According to ML-r2SCAN with HSE06's shift, non-crystalline La2O3–Al2O3–SiO2 (64.4 mol% La2O3, 27.9 mol% Al2O3, 7.7 mol% SiO2) (remark: a learned potential made the glass; this method failed a lab check) has an estimated Tauc gap of 5.37 eV.
According to ML-r2SCAN+rVV10, the Al2Y2Na2TeO10 (010) surface [P21/c, No. 14] has an ionisation energy of 5.70 eV.
At the ML model of the study of adsorption in HSE06+D4 (starting from r2SCAN's structures) level, the CuAgLa2Si2N2 (111) surface [P-4m2, No. 115] shows an E_ads of CH3 (HSE06+D4) of 0.08 eV.
According to ML-HSE06 + SOC, the junction between Hg0.5Zn0.5Se and GaAs on GaAs(110) (remark: this method failed a lab check) has a conduction band lineup (GaAs measured from Hg0.5Zn0.5Se) of 0.78 eV.
At the ML-r2SCAN with HSE06 band edges level, a thorium vacancy defect in ZrThO4 [P21, No. 4] (remark: further charges may be stable) shows a (0/-) thermodynamic transition level above the valence band edge of 1.39 eV.
According to ML-r2SCAN+rVV10 with HSE06 band edges, Fe (110) bonded to LaAlO3 (11−20) has an Ec − EF at the interface of 1.36 eV.
According to ML-r2SCAN, CdGeAsP [I212121, No. 24] has a bulk elastic modulus of 67 GPa.
According to ML-r2SCAN, Ni4Co3MnGe4 [Pnnm, No. 58] has a shear modulus of elasticity of 65 GPa.